Machine-learning estimates for known or invented materials.

Formula & Symmetry & System & Theory & Remark & Result \\
\hline
Ir4CoO8 & C2/m & - & ML-r2SCAN+U & - & estimated energy band gap 0.0 eV \\
Ga7BN8 & Cm & Si on Ga's site & ML-r2SCAN with HSE06 band edges & further charges may be stable & donor level (+1/0) above E$_{v}$ 3.4 eV \\